Surrogate-model predictions

ML-r²SCAN+D3 gives a-Ge<sub>0.38</sub>Te<sub>0.26</sub>S<sub>0.22</sub>Si<sub>0.14</sub> (remark: a learned potential made the glass) a formation energy of -0.07 eV/atom.